Estimated by a model fitted to DFT

{"formula": "4H-SiC", "case": "silicon-vacancy-assisted migration of silicon-site nickel, q=-2", "xc": "surrogate r2SCAN", "migration barrier [eV]": 3.46}